Estimated by a model fitted to DFT

We ran estimated HSE06 on the Hf vacancy next to Hf occupying one O site in ferroelectric orthorhombic HfO2 and found that its defect-pair binding energy for Hf_O(+4) + v_Hf(-4) → Hf_O–v_Hf(0) is 5.42 eV.